## Zr$_{3}$Ni$_{2}$Ga$_{9}$ (Immm, no. 71)
ML-r2SCAN+rVV10 results
bulk modulus B$_{0}$: 129 GPa

## Ca$_{5}$NiPb$_{5}$S$_{10}$ (P4/mbm, no. 127)
ML-DFT-r2SCAN results
bulk modulus B$_{0}$: 58 GPa